* CuAl on AlN(10$\bar{1}$0): ML-r2SCAN with HSE06 band edges (remark: this method failed a lab check) n-type Schottky barrier 2.65 eV
* Zn$_2$Ga$_2$Te$_5$ [C2, No. 5]: ML-r2SCAN+rVV10 incompressibility 38.5 GPa
* ordered K$_2$Sn$_{1.5}$Ge$_{0.5}$O$_3$ [C2/m, No. 12]: ML-r2SCAN+rVV10 formation enthalpy -1.64 eV atom⁻¹
* CuTi in contact with a-SiO$_2$: ML-r²SCAN (remark: a learned potential made the glass; this method failed a lab check) EWF 3.93 eV
* Ca$_2$Pt$_4$SbSi$_3$(114) [P$\bar{4}$m2, No. 115]: ML-RPBE C adsorption energy (RPBE) 3.18 eV
* ZnFe$_8$Si$_6$Au [Im$\bar{3}$m, No. 229]: ML-r²SCAN predicted E$_{gap}$ 0.00 eV
* AlBiN$_2$(310) [Pna2$_1$, No. 33]: ML-r²SCAN surface formation energy 0.95 J/m2
* Th$_2$MgSi(100) [Amm2, No. 38]: ML-r²SCAN surface formation energy 1.04 J/m2
* Sr8Ca8Nb2Al5In5 [P-3]: ML-r²SCAN formation enthalpy -0.27 eV atom⁻¹
* fcc scandium, dilute Te dopant: ML-r²SCAN heat of solution ΔH$_{sol}$ from the pure element -1.77 eV
* In0.5Ga0.5As0.5P0.5/In0.375Ga0.625As on GaAs(001): ML-HSE06 + spin-orbit coupling (remark: this method failed a lab check) E$_c$(second layer) - E$_c$(first layer) -0.23 eV
* Zr$_{21}$V$_7$MoW [C2/m, No. 12]: ML-r²SCAN (remark: without LO-TO splitting) highest-frequency Γ mode without LO–TO splitting 242 cm-1